Source of all values: a machine-learned model estimating the named method's output, not calculations or measurements. Some random noise has been added.

The ML-r2SCAN functional places the segregation energy (dopant energy at the best interface site minus that inside the semiconductor) for one C atom in place of a host Si atom at the boundary between Si(001) and a film of YNi (remark: an idealized interface) at -0.5 eV.
Our ML-r2SCAN estimate of the best-site segregation energy for Cl at an interstitial site at the interface of Si(001) with an overlayer of VH2 (relaxed from COD 1538936) (remark: an idealized interface) is -4.4 eV.
As for an interstitial Nb atom sitting between the Ti film and the Ge(110) surface (remark: an idealized interface), the segregation energy (energy change on moving the dopant from inside the semiconductor to its most stable interface site) with ML-r2SCAN comes out at -3.48 eV.
The binding energy (energy released when two neutral defects form a neutral pair) obtained with ML-HSE06 for Mn on the Al sublattice directly beside one Re atom in place of a host Al atom in Al2O3 (C2/m) is 2.04 eV.
Q: What is the ML-r2SCAN segregation energy (energy change on moving the dopant from inside the semiconductor to its most stable interface site) for an extra Ti atom between lattice sites placed at the RhSn (relaxed from COD 1538742)-on-Si(111) interface (remark: an idealized interface)? A: -2.1 eV.
The ML-r2SCAN prediction for the interface segregation energy (referenced to the dopant inside the semiconductor, negative if the best interface site attracts it) of the Sc5Si3/Ge(001) interface with a substitutional C atom (remark: an idealized interface) is -1.1 eV.
Checked the ML-HSE06 total association energy (energy released when the vacancy and all dopants come together, all species neutral) for a vacant site bordered by one C and three Be in substitutional positions in silicon and got about 5.0 eV.
We consider the 1NN complex of the Fe_i defect with a single Pd interstitial in 4H-SiC, for which the ML-HSE06 binding energy (separated minus paired, all defects neutral) is 2.8 eV.
